Properties predicted by machine learning for real and hypothetical materials:

According to ML-r2SCAN, Ca5Ag3 on InAlP2(110) has an interfacial energy γ of -1.21 J m⁻².
According to ML-r2SCAN, the Hf<sub>5</sub>Ga<sub>3</sub>/β-Ga<sub>2</sub>O<sub>3</sub>(-201) contact has an interfacial energy γ of -2.76 J m⁻².
According to ML-r2SCAN, PdBi2 on Si(001), with segregated Er has an interfacial energy γ of 0.33 J m⁻².
According to ML-r2SCAN, the AuPb<sub>2</sub>/diamond(110) contact has an interfacial energy γ of 4.54 J m⁻².
According to ML-r2SCAN, the NbSi<sub>2</sub>/AlN(10-10) contact has an interfacial energy γ of 2.61 J m⁻².
According to ML-r2SCAN, the ScPt<sub>3</sub>/AlP(001) contact has an interfacial energy γ of 0.51 J m⁻².
According to ML-r2SCAN, the TiAl/F-terminated diamond(100) contact has an interfacial energy γ of -2.09 J m⁻².
At the ML-r2SCAN level, the Mo<sub>3</sub>Si/SiGe(100) contact shows an interfacial energy γ of 1.48 J m⁻².
At the ML-r2SCAN level, the VRh/AlGaSb<sub>2</sub>(110) contact shows an interfacial energy γ of 0.16 J m⁻².
At the ML-r2SCAN level, the ZrIr<sub>3</sub>/InGaAs<sub>2</sub>(001) contact shows an interfacial energy γ of 0.67 J m⁻².
At the ML-r2SCAN level, the WGe<sub>2</sub>/ZnO(000-1) contact shows an interfacial energy γ of 1.35 J m⁻².
At the ML-r2SCAN level, the Rh<sub>3</sub>Se<sub>8</sub>/InP(100) contact shows an interfacial energy γ of 0.46 J m⁻².